All results below come from a machine-learned surrogate that estimates what the named method would give; none is a calculation or measurement. Some random noise has been added.

What does estimated r²SCAN give for the relaxed work of separation of K (110)/B-terminated Ta₂B (001) with 7.5e14 atoms/cm² of C between film and substrate (remark: not checked against measurements)? 1.01 J m⁻².
According to estimated r²SCAN, the interfacial work of separation (both surfaces relaxed, impurity retained by the one that binds it more strongly) for the Sn (100)/CaF₂ (111) interface after the addition of B at 6.1 atoms per nm² (remark: not checked against measurements) equals 0.0 J m⁻².
The estimated r²SCAN relaxed separation work for Au (001)/SnO₂ (100) with Al at a dose of 3.3e14 cm^-2 between film and substrate (remark: not checked against measurements) is about 0.35 J m⁻².
Turning to Al (001) on HfC (110) with F at 0.83 monolayer coverage where the two meet (remark: not checked against measurements), the estimated r²SCAN work of separation amounts to 3.3 J m⁻².
Checked the estimated r²SCAN+rVV10 work of separation (relaxed separated slabs minus the joined interface, per unit area, with the impurity on its preferred side) for Ta₂O₅ (111) coated with Cr (110), with 9.0e14 atoms/cm² of O at the boundary (remark: this method failed a lab check: a work of adhesion's change between two substrates) and got about 1.0 J m⁻².
We report the estimated r²SCAN+rVV10 relaxed separation work (lower of the values for leaving the impurity on the film or on the substrate) for AgMg (110) deposited over 7.6e14 atoms/cm² of Ti on bixbyite-structured In₂O₃ (110) (remark: this method failed a lab check: a work of adhesion's change between two substrates) as 1.04 J m⁻².
In the estimated r²SCAN description of Cr (110) on rutile-structured GeO₂ (110) with 0.25 ML of Mg between them (remark: not checked against measurements), the film-substrate work of separation (including relaxation, with the impurity remaining on the surface where it is more stable) is about 1.5 J m⁻².
The estimated r²SCAN+rVV10 prediction for the relaxed separation energy per unit area of the interface between Al (111) and B-terminated ZrB₂ (0001) containing Cl at an areal density of 4.9 nm^-2 (remark: this method has passed no lab check, and failed one on pairs that react) is 1.97 J m⁻².
Note on Ni (001) on bixbyite-structured In₂O₃ (110) with 6.9e14 N atoms per square centimetre between them (remark: not checked against measurements): relaxed work of separation (impurity left on the energetically preferred surface) with estimated r²SCAN is 1.1 J m⁻².
In the estimated r²SCAN description of the Sr (001)/Ti-terminated TiB₂ (0001) interface after the addition of Al at a dose of 6.3e14 cm^-2 (remark: not checked against measurements), the relaxed work of separation (cost per unit area of detaching the film, with the impurity on the more favourable face) is 1.8 J m⁻².
This section concerns TiSi (210) covered first with Cl impurities at 1.0e15 cm⁻² and then with TiN (001) (remark: not checked against measurements), whose relaxed work of separation in estimated r²SCAN is 0.7 J m⁻².
For TiN (001)/MgO (110) with 12.1 H atoms per square nanometre between film and substrate (remark: this method failed a lab check: a work of adhesion's change between two substrates), the work of adhesion (energy per area to part the interface into relaxed surfaces, leaving the impurity where the energy is lower) expected from estimated r²SCAN+rVV10 is about 0.6 J m⁻².
Checked the estimated r²SCAN relaxed separation work (lower of the values for leaving the impurity on the film or on the substrate) for an overlayer of Au (111) on Mo-terminated Mo₃Si (001) with a sheet density of 1.1e15 O atoms per cm² at the buried interface (remark: not checked against measurements) and got 0.2 J m⁻².
Estimated r²SCAN+rVV10 | an interface holding 1.1e15 Cl atoms per square centimetre between Ir (111) and KCl (001) (remark: this method failed a lab check: a work of adhesion's change between two substrates) | work of separation | about 0.3 J m⁻²
What does estimated r²SCAN+rVV10 give for the relaxed work of separation (cost per unit area of detaching the film, with the impurity on the more favourable face) of Ba (110) on MoC (101̄0) with O at a dose of 1.1e15 cm^-2 trapped beneath the film (remark: this method has passed no lab check, and failed one on pairs that react)? 0.8 J m⁻².
Our estimated r²SCAN+rVV10 estimate of the relaxed adhesion energy (work per area to split the interface, minimized over which surface keeps the impurity) for a film of Ni (001) on bixbyite-structured In₂O₃ (110) with C at 11.0 atoms per nm² at the interface (remark: this method failed a lab check: a work of adhesion's change between two substrates) is 1.6 J m⁻².
